formula  symmetry  case  theory  remark  result
crystalline MoWC2 on amorphous HfO2 with 4.5 O/nm² between them  -  -  ML-r2SCAN  a learned potential made the glass  W_sep (unrelaxed) 3.00 J/m^2
I4/mmm In(110) on P63/mmc WS2(0001)  -  -  ML-r2SCAN+rVV10  this method failed a lab check  work of separation W_sep 0.36 J/m^2
Sc4S  R-3m, rhombohedral  -  ML-r2SCAN  -  shear modulus 35.5 GPa
Sr2MgMoO6 (strontium magnesium molybdate)  P2_1, monoclinic  -  ML-r2SCAN and HSE06  -  electronic contribution to the dielectric constant 4.12
a-ZrO2 with a TlTa metal gate  -  -  ML-r2SCAN  a learned potential made the glass; this method failed a lab check  gate electrode EWF 4.01 eV
Ge4TeSe3  Pmn21  Sn on Te's site  an ML model of the study of a defect (r2SCAN+rVV10, against HSE06's band edges)  further charges may be stable  formation energy of the defect with the Fermi level at mid-gap, under growth conditions that favour it 1.28 eV
TiN (110) contact to 1L-GaS  -  -  ML-r2SCAN+rVV10  -  Wad (unrelaxed) 1.87 J/m^2
amorphous Si28As14Se19S39 (at.%)  -  -  ML-r2SCAN+D3  a learned potential made the glass  formation energy E_f -0.40 eV atom⁻¹
amorphous (Al2O3)0.536(SiO2)0.4(K2O)0.064  -  -  ML-r2SCAN+rVV10  a learned potential made the glass  modulus of elasticity 102 GPa
As (01-12) contact to 1L-MoSi2N4  -  -  ML-r2SCAN+rVV10  -  Wad (unrelaxed) 0.32 J/m^2
Bi3In13O23  P1, triclinic  -  ML-r2SCAN  -  predicted electronic band gap 1.09 eV
Ga4CAs2S(102) surface  I-42m, tetragonal  -  ML-r2SCAN+rVV10  -  ionization potential 5.32 eV
amorphous SiO2/HfO2 with a mixed-oxide dipole layer (75% Sn, 25% Ac)  -  -  ML-r2SCAN  a learned potential made the glass; this method failed a lab check; the HfO2 is largely crystalline  ΔVth -0.219 V
Ga3FeCo3Ge8  R-3m  -  ML-r2SCAN  -  shear modulus 55 GPa
BaSrTi2O6  P4/mmm  -  ML-r2SCAN  -  total (electronic + ionic) dielectric constant 157
CeSm7Ti4Rh12(111) surface  P4_2, tetragonal  -  ML-r2SCAN  -  E_vac − EF 3.22 eV
SrFeRhSi2  Cmmm, orthorhombic  -  ML-r2SCAN, quasi-harmonic to first order  -  r²SCAN orientation-averaged coefficient of linear thermal expansion at 300 K 10.5 ppm/°C
Ba4MnSeS3  P63/mmc  -  ML-r2SCAN  -  bulk modulus B 41.4 GPa
Ca5Sb3/O-terminated diamond (111) Schottky junction  -  -  ML-r2SCAN with HSE06 band edges  this method failed a lab check  n-SBH 3.91 eV
amorphous Ge26As9Se34S31 (at.%)  -  -  ML-r2SCAN with HSE06's shift  a learned potential made the glass; this method failed a lab check  predicted Tauc band gap 1.87 eV
amorphous Ge9Te71Se20  -  -  ML-r2SCAN+rVV10  a learned potential made the glass  ΔEf 0.07 eV atom⁻¹
Ag (silver)  -  Al in dilute solid solution  ML-r2SCAN  -  solution energy relative to the elemental solute -0.16 eV
SrZnTi2O6  Cmcm  (101) surface  ML-r2SCAN  -  surface energy 0.91 J/m^2
Fe8NiPd3  P4/mmm  -  ML-r2SCAN  -  plasma frequency ωp 5.96 eV
film of rhombohedral BaSnF6 (10-10) on tetragonal CaWO4 (001)  -  -  ML-r2SCAN+rVV10  this method failed a lab check  work of separation W_sep 0.69 J/m^2
MnCr2VTe6  P-31m  -  ML-HSE06  -  predicted electronic band gap 0.00 eV
SiAs2  Pbam  Te on As's site  ML-HSE06  further charges may be stable  donor level (1+/0) above Ev 1.18 eV
Zn2SnO4 (zinc orthostannate)  Cmmm, orthorhombic  V_{O} center, growth conditions giving the lowest defect formation energy  ML-r2SCAN with HSE06 band edges  further charges may be stable  defect formation energy E^f for a mid-gap Fermi level -0.24 eV
Sc2InC  R-3m  -  ML-r2SCAN  -  plasma frequency ωp 3.94 eV
TiIr3O8  Immm, orthorhombic  single Ir ↔ Ti site swap, charge: 0  ML-r2SCAN  -  antisite pair formation energy (nearby sites) -0.16 eV
amorphous Bi0.69Nb0.16In0.15O0.973N0.458  -  -  ML-r2SCAN  a learned potential made the glass  static dielectric constant 28.2
MgHgGe2P4  I-4, tetragonal  single Hg ↔ Mg site swap, charge: 0  ML-r2SCAN  -  antisite pair formation energy (nearby sites) 0.05 eV